Within ML-HSE06 + SOC, Al0.625Ga0.375As0.875Sb0.125/InAlAs (37.5% In) on GaAs0.875Sb0.125(110) (remark: this method failed a lab check) is found to have an electron barrier from the first layer into the second of -0.13 eV.
the IrTe2–HfS2 monolayer interface was studied in ML-r²SCAN+rVV10 with HSE06 band edges (remark: this method failed a lab check), where its electron barrier equals 0.31 eV.
The (10-1) surface of Ba2MoSe4 (P21/m) was studied in ML-r²SCAN+rVV10, where its surface energy equals 0.37 J/m².
Hf solute in Ru at 600 K was studied in ML-r2SCAN, where its free energy of segregation to grain boundaries equals -0.47 eV.
GeTe (11-20) (R3m) on a Mg2Ge (111) (Fm-3m) substrate was studied in ML-r²SCAN+rVV10 (remark: this method failed a lab check), where its work of separation equals 0.73 J/m².
Within ML-r2SCAN, Ti2WRh9 (R3m) is found to have a bulk modulus of 275 GPa.
YInCo2Sb (No. 12) was studied in ML-r2SCAN, where its plasma frequency equals 1.99 eV.
Within ML-r²SCAN with hybrid band edges, the Hf0.8Sr0.2O1.54N0.17/WSe2 monolayer interface (remark: a learned potential made the glass; this method failed a lab check) is found to have an electron barrier of 2.30 eV.
amorphous As24Ge18Si26Te25Se7 was studied in ML-r²SCAN+D3 (remark: a learned potential made the glass), where its predicted gap without tail states equals 1.26 eV.
Within ML-r²SCAN+rVV10 with HSE06 band edges, Pb (111)/SiO2 (100) (rutile structure) is found to have an electron barrier of 1.69 eV.
Mo3B2 (100) (P4/mbm) on a KCl (100) (Fm-3m) substrate was studied in ML-r²SCAN+rVV10 (remark: this method failed a lab check), where its work of separation equals 0.70 J/m².
Within an ML model of the study of adsorption in HSE06 (starting from r²SCAN's structures), FePd5(131) (No. 65) is found to have an adsorption energy of OH by HSE06 of 0.19 eV.
Within ML-r2SCAN, amorphous (In2O3)0.29(ZnO)0.568(WO3)0.142 (remark: a learned potential made the glass) is found to have a static dielectric constant of 16.4.
Pb(111) on Li2SiO3(100) (lithium metasilicate structure) was studied in ML-r²SCAN+rVV10 (remark: this method failed a lab check), where its work of separation equals 0.30 J/m².
the Ta0.7Ge0.3O2.35/Ge interface was studied in ML-r²SCAN with hybrid band edges (remark: a learned potential made the glass; this method failed a lab check), where its electron barrier equals 1.78 eV.
Within ML-r²SCAN+rVV10 with HSE06 band edges, a magnesium dopant on a copper site in Cu2CdSiTe2S2 (No. 42) (remark: further charges may be stable) is found to have a transition level above valence band (+1/0) of 1.14 eV.
amorphous Ti0.64Ge0.36O0.8N0.8 was studied in ML-r²SCAN+rVV10 (remark: a learned potential made the glass), where its density equals 4.34 g/cm³.
The interchange of one Co atom and one Zn atom in CoPtZn6 (No. 69) (charge: 0) was studied in ML-r2SCAN, where its energy to exchange two nearby atoms equals -0.11 eV.
Within ML-r²SCAN with HSE06's shift, amorphous (Y2O3)0.467(TiO2)0.361(Ta2O5)0.131(Sc2O3)0.041 (remark: a learned potential made the glass; this method failed a lab check) is found to have a predicted Tauc gap of 4.58 eV.
Within ML-r²SCAN+rVV10 with HSE06 band edges, R-3m Sb(0001) on F-43m YPtSb(110) (remark: this method failed a lab check) is found to have an electron barrier of 0.67 eV.
Within ML-r²SCAN+rVV10 with HSE06 band edges, TaNi2 (112) (I4/mmm)/BaZrO3 (100) (Pm-3m) (remark: this method failed a lab check) is found to have an electron barrier of 1.15 eV.
Within ML-r²SCAN+rVV10, Cs2MgI4(103) (No. 139) is found to have an ionization potential of 5.81 eV.
ThW4N(111) (No. 15) was studied in ML-r2SCAN, where its surface energy equals 2.47 J/m².
Within ML-r2SCAN, Li2YBiS4 (No. 11) is found to have a mean electron effective mass of 0.51 electron masses.
Within ML-r2SCAN, Na2Au2SeS(113) (No. 38) is found to have a surface energy of 0.36 J/m².
TaO2 (100) (P42/mnm) on a ThO2 (110) (Fm-3m) substrate was studied in ML-r²SCAN+rVV10 (remark: this method failed a lab check), where its work of separation equals 1.21 J/m².
Within ML-r²SCAN+rVV10 with HSE06 band edges, the Os (10-10)–PdSe2 monolayer interface (remark: this method failed a lab check) is found to have an electron barrier of 1.18 eV.
Within ML-r²SCAN+rVV10, BiLuS3 (Fddd) is found to have a shear modulus of 27.4 GPa.
CaGdMnAl4O12(02-21) (No. 146) was studied in ML-r2SCAN, where its surface energy equals 1.36 J/m².
Pd4HfSi3 (No. 123) was studied in ML-r2SCAN, where its predicted band gap equals 0.00 eV.
In0.5Al0.0625Ga0.4375As/In0.0625Al0.75Ga0.1875As on GaAs0.375Sb0.625(001) was studied in ML-HSE06 + SOC (remark: this method failed a lab check), where its hole barrier from the first layer into the second equals 0.21 eV.
CsRbPtH2(11-20) (No. 160) was studied in ML-r²SCAN+rVV10, where its surface energy equals 0.30 J/m².